Properties predicted by machine learning (not calculations).

- film of BaZrN₂(001) on rhodium monotelluride (10-10): ML-r²SCAN+rVV10 (remark: this method failed a lab check) work of separation W_sep 0.67 J/m²
- film of TbMg(100) on lead telluride (100): ML-r²SCAN+rVV10 (remark: this method failed a lab check) work of separation W_sep 2.07 J/m²
- film of Pt₂B(0001) on hexagonal boron nitride (0001), coincidence cell 2: ML-r²SCAN+rVV10 (remark: this method failed a lab check) work of separation W_sep 0.51 J/m²
- film of cadmium bromide (0001) [4H polytype] on LaRu₂(110): ML-r²SCAN+rVV10 (remark: this method failed a lab check) work of separation W_sep 0.84 J/m²
- film of disilicon dinitride oxide (110) on ruthenium ditelluride (100): ML-r²SCAN+rVV10 (remark: this method failed a lab check) work of separation W_sep 0.89 J/m²
- film of YAg(100) on PdCoO₂(0001): ML-r²SCAN+rVV10 (remark: this method failed a lab check) work of separation W_sep 5.62 J/m²
- film of barium orthostannate (001) on cubic hafnium oxide (110): ML-r²SCAN+rVV10 (remark: this method failed a lab check) work of separation W_sep 1.39 J/m²
- Pmc21 AlInN2(010) [wurtzite (10-10)] on Ibam Ti6Ge5(010): ML-r²SCAN+rVV10 (remark: this method failed a lab check) work of separation W_sep 2.72 J/m²
- film of PrHg(110) on NbBO₄(110): ML-r²SCAN+rVV10 (remark: this method failed a lab check) work of separation W_sep 1.87 J/m²
- film of SrMg₂Bi₂(0001) on PtAl(110): ML-r²SCAN+rVV10 (remark: this method failed a lab check) work of separation W_sep 1.91 J/m²
- film of thulium(0001) on titanium trialuminide (112): ML-r²SCAN+rVV10 (remark: this method failed a lab check) work of separation W_sep 2.87 J/m²
- film of Mo₃B₂(201) on KTbS₂(10-14): ML-r²SCAN+rVV10 (remark: this method failed a lab check) work of separation W_sep 1.32 J/m²
- film of neodymium(0001) on FeAl₃Si₂(001): ML-r²SCAN+rVV10 (remark: this method failed a lab check) work of separation W_sep 2.95 J/m²
- film of copper aluminum diselenide (103) on aluminum nitride (11-20): ML-r²SCAN+rVV10 (remark: this method failed a lab check) work of separation W_sep 1.05 J/m²
- P63/m Ti3Se4(10-10) on P4/mmm FePt(100): ML-r²SCAN+rVV10 (remark: this method failed a lab check) work of separation W_sep 2.37 J/m²
- P63cm GdInO3(10-10) on P-31c Ti6O(0001): ML-r²SCAN+rVV10 (remark: this method failed a lab check) work of separation W_sep 3.87 J/m²
- I41/amd YSi2(001) on Fm-3m RbH(100), fit 2: ML-r²SCAN+rVV10 (remark: this method failed a lab check) work of separation W_sep 0.45 J/m²
- film of thallium bismuth sulfide (01-12) on hexagonal carbon(0001): ML-r²SCAN+rVV10 (remark: this method failed a lab check) work of separation W_sep 0.30 J/m²
- Fm-3m Ni(110) on F-43m YPtSb(110): ML-r²SCAN+rVV10 (remark: this method failed a lab check) work of separation W_sep 3.04 J/m²
- film of hafnium disulfide (0001) on Ba₂ZrS₄(001): ML-r²SCAN+rVV10 (remark: this method failed a lab check) work of separation W_sep 0.37 J/m²
- Pm-3m KMgF3(100) on I-42d AgAlTe2(101): ML-r²SCAN+rVV10 (remark: this method failed a lab check) work of separation W_sep 0.41 J/m²
- film of rhombohedral barium titanate (11-20) on Sr₃SiO(100): ML-r²SCAN+rVV10 (remark: this method failed a lab check) work of separation W_sep 1.04 J/m²
- film of iridium oxide (110) on TiPtGe(100): ML-r²SCAN+rVV10 (remark: this method failed a lab check) work of separation W_sep 3.33 J/m²
- Fm-3m TaN(100) on P-62m TaN(10-11): ML-r²SCAN+rVV10 (remark: this method failed a lab check) work of separation W_sep 3.17 J/m²
- film of hexagonal cobalt(10-11) on tungsten trioxide (001): ML-r²SCAN+rVV10 (remark: this method failed a lab check) work of separation W_sep 1.29 J/m²
- film of triclinic HZO(110) [baddeleyite (110)] on hexagonal molybdenum disulfide (0001): ML-r²SCAN+rVV10 (remark: this method failed a lab check) work of separation W_sep 0.48 J/m²
- Fm-3m Pb(110) on I4/mmm Ba2ZnN2(001): ML-r²SCAN+rVV10 (remark: this method failed a lab check) work of separation W_sep 0.84 J/m²
- film of lithium sulfide (110) on silicon(110), coincidence cell 3: ML-r²SCAN+rVV10 (remark: this method failed a lab check) work of separation W_sep 1.38 J/m²
- film of CZTSe(100) on hexagonal cadmium selenide (10-10): ML-r²SCAN+rVV10 (remark: this method failed a lab check) work of separation W_sep 0.54 J/m²
- film of niobium monoxide (100) on barium orthotitanate (001), coincidence cell 2: ML-r²SCAN+rVV10 (remark: this method failed a lab check) work of separation W_sep 1.17 J/m²
- film of NaInSe₂(10-14) on platinum diphosphide (100): ML-r²SCAN+rVV10 (remark: this method failed a lab check) work of separation W_sep 0.93 J/m²
- film of CuRhO₂(10-14) on cubic boron nitride (100): ML-r²SCAN+rVV10 (remark: this method failed a lab check) work of separation W_sep 3.47 J/m²